# Surrogate-model predictions for known or invented materials (not simulated directly)

F5FeMn (space group Cmcm, No. 63) by ML-HSE06 hybrid DFT => electronic part of the relative permittivity (ε_el) 2.5
CO4Sr2 (space group I4/mmm, No. 139) by ML-r2SCAN meta-GGA => electronic part of the relative permittivity (ε_el) 3.1
Ba2Cu2NdO7Sc (space group P4/mmm, No. 123) by ML-HSE06 hybrid DFT => electronic part of the relative permittivity (ε_el) 4.7
F2LaS2Y (space group P4mm, No. 99) by ML-HSE06 hybrid DFT => electronic part of the relative permittivity (ε_el) 5.0
Mg8Hg4Zn3BeS16 (space group I-4m2) by ML-HSE06 hybrid DFT => electronic part of the relative permittivity (ε_el) 4.8
Ca2AlTaO6 (space group Fm-3m) by ML-r2SCAN meta-GGA => r2SCAN-calculated ε_inf 4.0
Al8CoS16Zn3 (space group P-4m2, No. 115) by ML-r2SCAN+U and HSE06 => electronic part of the relative permittivity (ε_el) 5.5
F6IrNO2 (space group C2221, No. 20) by ML-r2SCAN and r2SCAN+rVV10 => electronic part of the relative permittivity (ε_el) 3.4
AlN5Si3 (space group P63, No. 173) by ML-r2SCAN meta-GGA => electronic part of the relative permittivity (ε_el) 4.1
MoO8V2 (space group Cm, No. 8) by ML-r2SCAN meta-GGA => r2SCAN-calculated ε_inf 5.8
GeP4SnZn2 (space group I-4, No. 82) by ML-r2SCAN meta-GGA => electronic part of the relative permittivity (ε_el) 11
GeTe4Zr (space group Cmc21, No. 36) by ML-r2SCAN meta-GGA => r2SCAN-calculated ε_inf 13
Ba4Zr3TaBr3O11 (space group Pm) by ML-r2SCAN meta-GGA => electronic part of the relative permittivity (ε_el) 4.3
CsI5Pb2 (space group I4/mcm, No. 140) by ML-HSE06 hybrid DFT => electronic part of the relative permittivity (ε_el) 5.5
GdNOSZr (space group C2/c, No. 15) by ML-HSE06 hybrid DFT => electronic part of the relative permittivity (ε_el) 6.0
Ba2OI2 (space group Ibam) by ML-r2SCAN and r2SCAN+rVV10 => electronic part of the relative permittivity (ε_el) 3.7